Learned estimates of DFT results:

When Ag2F3 (space group R-3c) is calculated with ML-r2SCAN meta-GGA, the DOS at EF is 0.48 per eV per atom.
We ran ML-r2SCAN+rVV10 with HSE06 band edges on InGaP2(100) [zincblende (110)] grown on SiC2N4(110) and found that its band offset CBM(InGaP2) − CBM(SiC2N4) is -1.9 eV.
When manganese(II) selenite (space group R-3c) is calculated with ML-HSE06 hybrid DFT, the real part of the refractive index is 1.9.
When Ca3Au7In4 (space group P-1) is calculated with ML-r2SCAN meta-GGA, the imaginary dielectric function ε2 (interband only) at 0.5 eV is 112.